Estimated by a model fitted to DFT

{"formula": "Fddd TiSi2(010) on top of P63/mmc Cr2AlC(0001)", "xc": "estimated r²SCAN+rVV10", "interfacial work of separation [J m-2]": 4.64}
{"formula": "Pm-3m TiTc(110) on top of I41/amd MoB(001)", "xc": "estimated r²SCAN+rVV10", "interfacial work of separation [J m-2]": 5.49}
{"formula": "Cmcm Hf3AlN(001) on top of P4/nmm TaMoN(001)", "xc": "estimated r²SCAN+rVV10", "interfacial work of separation [J m-2]": 2.68}
{"formula": "Pm-3m TmTl(111) on top of Pm-3m TmIn3(110)", "xc": "estimated r²SCAN+rVV10", "interfacial work of separation [J m-2]": 2}
{"formula": "P-3m1 MgBr2(0001) on top of P42/mnm MnO2(101)", "xc": "estimated r²SCAN+rVV10", "interfacial work of separation [J m-2]": 0.25}
{"formula": "Immm Nb3B4(001) on F-43m CdTe(100)", "xc": "estimated r²SCAN+rVV10", "remark": "this method failed a lab check: work of separation", "interfacial work of separation [J m-2]": 2.09}
{"formula": "R-3m RbHoO2(10-14) on Ibam Ba2ZnSb2(110)", "xc": "estimated r²SCAN+rVV10", "interfacial work of separation [J m-2]": 0.6}
{"formula": "P4/mmm CoPt(001) on Fm-3m MgS(100)", "xc": "estimated r²SCAN+rVV10", "remark": "this method failed a lab check: work of separation", "interfacial work of separation [J m-2]": 1.74}
{"formula": "R-3m KNdTe2(0001) on top of Pnma BaI2(001)", "xc": "estimated r²SCAN+rVV10", "interfacial work of separation [J m-2]": 0.33}
{"formula": "P63/m Nb3S4(10-10) on Fm-3m CdF2(110)", "xc": "estimated r²SCAN+rVV10", "remark": "this method failed a lab check: work of separation", "interfacial work of separation [J m-2]": 1.58}
{"formula": "Pm-3m ZrRu(100) on Pnma PdSi(011)", "xc": "estimated r²SCAN+rVV10", "interfacial work of separation [J m-2]": 4.27}
{"formula": "Pnma HfSi(110) on top of Pm-3n W(100)", "xc": "estimated r²SCAN+rVV10", "interfacial work of separation [J m-2]": 4.71}